Compound, Symmetry, Theory, Lowest plasma frequency [eV]
BaYZn2, P4/mmm, ML-r2SCAN, 2.86